Estimated by a model fitted to DFT

At the ML-HSE level, K on Zr's site next to a vacancy of Zr in HfZrO4 in Pc (an ordered alloy) (remark: shallow levels aren't counted) shows a transition level below conduction band (-5/-7) of 2.79 eV. According to estimated HSE, a Sn–H defect pair (Sn_{Hf}–H_{i}) in baddeleyite-type hafnium oxide has a binding energy (positive if they attract) (Fermi level at mid-gap) of 0.1 eV.